hexagonal WC (10-10) on a cubic CaS (100) substrate; ML-r2SCAN+rVV10; interface dipole: 1.42 eV